Estimates from a network trained on simulations for materials that may not exist (not calculations)

When the $\mathrm{N_{H}}$ defect in BH$_{6}$N in Pmn2$_{1}$ is calculated with ML-r2SCAN with HSE06 band edges (remark: further charges may be stable), the transition level ε(+/0) measured from the VBM is 1.6 eV.
We ran ML-r2SCAN with HSE06 band edges on the $\mathrm{Cl_{O}}$ defect in Ag$_{2}$O$_{2}$Sr in I4$_{1}$/amd (remark: further charges may be stable) and found that its transition level ε(+/0) measured from the VBM is 2.3 eV.
We ran ML-r2SCAN+rVV10 with HSE06 band edges on the $\mathrm{Si_{Mg}}$ defect in MgTe$_{2}$Zn in P3m1 (remark: further charges may be stable) and found that its transition level ε(+/0) measured from the VBM is 1.1 eV.
We ran ML-DD-RSH-CAM on the $\mathrm{N_{W}}$ defect in K$_{12}$Mo$_{3}$N$_{12}$W in P-1 (remark: further charges may be stable) and found that its transition level ε(+/0) measured from the VBM is 2.1 eV.
We ran ML-HSE06 on Ni on Bi's site in Sr3BiN in Pm-3m (remark: further charges may be stable) and found that its transition level ε(+/0) measured from the VBM is 0.2 eV.
When interstitial Cu in Ba3Cu2O5 in Pmmn is calculated with ML-HSE06 (remark: further charges may be stable), the transition level ε(+/0) measured from the VBM is 2.0 eV.
When Ba on Se's site in BaHfSe3 in C2/c is calculated with ML-r2SCAN with HSE06 band edges (remark: further charges may be stable), the transition level ε(+/0) measured from the VBM is 1.3 eV.
When the $\mathrm{H_{i}}$ defect in HfO$_{4}$Ti in P2/c is calculated with ML-HSE06 (remark: further charges may be stable), the transition level ε(+/0) measured from the VBM is 3.9 eV.
We ran ML-r2SCAN with HSE06 band edges on the $\mathrm{Gd_{Mg}}$ defect in zinc-blende MgS (remark: further charges may be stable; 4f levels left out) and found that its transition level ε(+/0) measured from the VBM is 4.0 eV.
When the $\mathrm{Sc_{i}}$ defect in orthorhombic O$_{3}$PrSc is calculated with ML-DD-RSH-CAM (remark: further charges may be stable; 4f levels left out), the transition level ε(+/0) measured from the VBM is 6.1 eV.
We ran ML-r2SCAN with HSE06 band edges on N vacancy in ZnBeGe2N4 in I-4 (remark: further charges may be stable) and found that its transition level ε(+/0) measured from the VBM is 2.6 eV.
We ran ML-HSE06 on the $\mathrm{V_{Cr}}$ defect in CrMg$_{3}$N$_{4}$ in Pmn2$_{1}$ (remark: further charges may be stable) and found that its transition level ε(+/0) measured from the VBM is 2.4 eV.
When the $\mathrm{Cl_{O}}$ defect in MgO in Fm-3m is calculated with ML-r2SCAN (remark: further charges may be stable), the transition level ε(+/0) measured from the VBM is 6.4 eV.
We ran ML-r2SCAN with HSE06 band edges on the $\mathrm{La_{Sr}}$ defect in AlB$_{6}$O$_{18}$ScSr$_{6}$ in R-3 (remark: further charges may be stable) and found that its transition level ε(+/0) measured from the VBM is 5.8 eV.
We ran ML-DD-RSH-CAM on the $\mathrm{Hf_{Al}}$ defect in Al$_{2}$CaO$_{4}$ in P2$_{1}$/m (remark: further charges may be stable) and found that its transition level ε(+/0) measured from the VBM is 7.6 eV.
When the $\mathrm{Sr_{Ag}}$ defect in pirquitasite (Ag$_{2}$S$_{4}$SnZn) in I-4 is calculated with ML-HSE06 (remark: further charges may be stable), the transition level ε(+/0) measured from the VBM is 1.6 eV.
When interstitial Na in KNa6AgSe4 in Ibam is calculated with ML-r2SCAN with HSE06 band edges (remark: further charges may be stable), the transition level ε(+/0) measured from the VBM is 2.5 eV.
We ran ML-r2SCAN+rVV10 with HSE06 band edges on the $\mathrm{Li_{i}}$ defect in B$_{2}$BaSe$_{4}$ in Cccm (remark: further charges may be stable) and found that its transition level ε(+/0) measured from the VBM is 2.4 eV.
We ran ML-HSE06 on the $\mathrm{In_{Cd}}$ defect in CdCu$_{2}$S$_{2}$Se$_{2}$Sn in C2 (remark: further charges may be stable) and found that its transition level ε(+/0) measured from the VBM is 0.8 eV.
We ran ML-PBE0 on the $\mathrm{Cl_{O}}$ defect in zircon-type HfO$_{4}$Si (remark: further charges may be stable) and found that its transition level ε(+/0) measured from the VBM is 6.1 eV.
When the $\mathrm{V_{H}}$ defect in C$_{10}$H$_{7}$Br$_{3}$N$_{2}$O in P-1 is calculated with ML-HSE06 (remark: further charges may be stable), the transition level ε(+/0) measured from the VBM is 1.5 eV.
When the $\mathrm{Nb_{Zr}}$ defect in Ca$_{2}$O$_{10}$Si$_{2}$TiZr in P-1 is calculated with ML-r2SCAN with HSE06 band edges (remark: further charges may be stable), the transition level ε(+/0) measured from the VBM is 4.0 eV.
When the $\mathrm{Ga_{Zn}}$ defect in CdMgSe$_{4}$Zn$_{2}$ in I-42m is calculated with ML-HSE06 (remark: further charges may be stable), the transition level ε(+/0) measured from the VBM is 2.4 eV.
We ran ML-HSE06 on the $\mathrm{Tb_{Ca}}$ defect in Ca$_{2}$O$_{7}$V$_{2}$ in C2/m (remark: further charges may be stable; 4f levels left out) and found that its transition level ε(+/0) measured from the VBM is 3.8 eV.
When interstitial F in CaMgZn2F8 in P21/c is calculated with ML-DD-RSH-CAM (remark: further charges may be stable), the transition level ε(+/0) measured from the VBM is 2.7 eV.
When the $\mathrm{Se_{P}}$ defect in AsIn$_{2}$P in P-4m2 is calculated with ML-r2SCAN+rVV10 with HSE06 band edges (remark: further charges may be stable), the transition level ε(+/0) measured from the VBM is 0.9 eV.
When the $\mathrm{V_{N}}$ defect in AlN$_{3}$Zn$_{2}$ in Imm2 is calculated with ML-HSE06 (remark: further charges may be stable), the transition level ε(+/0) measured from the VBM is 1.8 eV.
When the $\mathrm{I_{Te}}$ defect in BaTe$_{3}$ in P-42$_{1}$m is calculated with ML-r2SCAN+rVV10 with HSE06 band edges (remark: further charges may be stable), the transition level ε(+/0) measured from the VBM is 1.0 eV.
We ran ML-r2SCAN with HSE06 band edges on the $\mathrm{Mo_{Nb}}$ defect in GaNbO$_{4}$ in I4$_{1}$/a (remark: further charges may be stable) and found that its transition level ε(+/0) measured from the VBM is 3.3 eV.
When the $\mathrm{Cr_{Mg}}$ defect in chalcopyrite As$_{2}$GeMg is calculated with ML-HSE06 (remark: further charges may be stable), the transition level ε(+/0) measured from the VBM is 0.1 eV.
When Cr on Cu's site in CaCuSF in P4/nmm is calculated with ML-HSE06 (remark: further charges may be stable), the transition level ε(+/0) measured from the VBM is 1.1 eV.
When the $\mathrm{Eu_{K}}$ defect in C$_{4}$I$_{2}$K$_{2}$N$_{4}$Pt in P2$_{1}$/c is calculated with ML-r2SCAN with HSE06 band edges (remark: further charges may be stable), the transition level ε(+/0) measured from the VBM is 2.2 eV.